Machine-learning estimates

Calculations on a-W–Si–H (27 at.% W, 70 at.% Si and 3 at.% H, 2.071 g/cc) with ML-r²SCAN (remark: a learned potential made the glass) yield an ε(0) of 17.2.
Calculations on Pu3O4Te (#123) with ML-r²SCAN yield an estimated band gap Eg of 0.00 eV.